{"formula": "a-Al2O3-SrO-SiO2 (molar ratio 49.3:32.8:17.9)", "xc": "an ML model of a learned potential", "ρ [g/cm^3]": 3.2}
{"formula": "ω-Hf", "case": "Sn at infinite dilution", "xc": "ML-r²SCAN", "solution energy relative to the elemental solute [eV]": -0.7}
{"formula": "Cu2HgGeSeS3", "sg": "Cm", "case": "In-on-Hg substitution", "xc": "ML-HSE", "remark": "further charges may be stable", "E(+/0) - E_VBM [eV]": 0.9}
{"formula": "Li2PtFe3O6", "sg": "R-3m", "xc": "ML-r²SCAN", "formation energy from the elements [eV atom⁻¹]": -1.5}
{"formula": "Sc10In3As3Se4", "sg": "P4/mmm", "xc": "ML-r²SCAN", "bulk elastic modulus [GPa]": 78}
{"formula": "two-layer NbIrTe4 slab", "xc": "ML-r2SCAN+rVV10", "remark": "this method failed a lab check", "separation energy per unit area [J m-2]": 0.36}
{"formula": "Li6CaTe4", "sg": "P42/nmc", "xc": "ML-r²SCAN", "shear modulus [GPa]": 17}
{"formula": "amorphous Ge30Ga14Se25Te31", "xc": "ML-r²SCAN", "remark": "a learned potential made the glass", "ε(0)": 21}